## Ba3 Mn4 O20 Pb4 Ra1 (P1̄)
ML-r2SCAN+U results
conduction-band effective mass: 1.03 m_0

## As3 Li1 Mo2 O13 (P2₁/c)
ML-r2SCAN+U results
conduction-band effective mass: 6.4 m_0

## Rb2GeTe3S5 (P21212)
ML-DFT-r2SCAN results
conduction-band effective mass: 0.78 m_0

## Rb2Ca(SeO3)2 (R-3m)
ML-DFT-r2SCAN results
conduction-band effective mass: 2.28 m_0

## As2 Ca1 Li2 O7 (Pnma)
ML-DFT-r2SCAN results
conduction-band effective mass: 0.58 m_0

## Be2 Ga2 Mg1 N4 (P3̄m1)
ML-HSE06 with spin-orbit coupling where it matters, over all directions results
conduction-band effective mass: 0.28 m_0

## Ag1 Cs1 Hf1 S2 Se1 (P2₁/m)
ML-r2SCAN+rVV10 results
conduction-band effective mass: 0.79 m_0

## K1 O6 Rb3 Te2 (P3̄m1)
ML-r2SCAN+rVV10 results
conduction-band effective mass: 1.47 m_0

## Ge1 O32 Ti1 W7 Y7 (P1)
ML-r2SCAN, without spin-orbit coupling, over all directions results
conduction-band effective mass: 6.3 m_0

## ZnSbO3Cl (R-3)
ML-r2SCAN+rVV10 results
conduction-band effective mass: 0.40 m_0

## HfMg4SnTe8 (P21)
ML-r2SCAN+rVV10 results
conduction-band effective mass: 0.66 m_0

## C₁₀H₁₈N₂O₈Mg (P2₁/c)
ML-r2SCAN+rVV10 results
conduction-band effective mass: 8.1 m_0

## Cd2 P10 Rb9 Sn5 (P2₁/c)
ML-r2SCAN+rVV10 results
conduction-band effective mass: 1.28 m_0

## Cl8 F7 K12 Rb3 (P1)
ML-r2SCAN+rVV10 results
conduction-band effective mass: 0.53 m_0

## Gd1 Ge2 K3 O7 (C2/c)
ML-DFT-r2SCAN results
conduction-band effective mass: 0.49 m_0

## B1 Cs1 O4 Si1 (Pna2₁)
ML-DFT-r2SCAN results
conduction-band effective mass: 0.48 m_0

## TaVH15C14ClO4 (P21)
ML-r2SCAN+rVV10 results
conduction-band effective mass: 17.1 m_0

## Fr1 H1 O7 S2 (P1̄)
ML-DFT-r2SCAN results
conduction-band effective mass: 0.53 m_0

## Ag4 Ba2 Cl1 Eu2 F3 Te4 (P4mm)
ML-DFT-r2SCAN results
conduction-band effective mass: 0.35 m_0

## Ag2 Ca1 O12 Sb4 (P4/nbm)
ML-DFT-r2SCAN results
conduction-band effective mass: 0.31 m_0

## F8 Mg2 Mn1 (C2/m)
ML-r2SCAN+U results
conduction-band effective mass: 8.9 m_0

## Ba1 O4 Ti2 (Pmmn)
ML-r2SCAN+U results
conduction-band effective mass: 1.86 m_0

## H6 K4 Tc1 (C2/c)
ML-DFT-r2SCAN results
conduction-band effective mass: 3.1 m_0

## C₄H₁₄I₄N₂Pb (P1̄)
ML-r2SCAN+rVV10 results
conduction-band effective mass: 0.48 m_0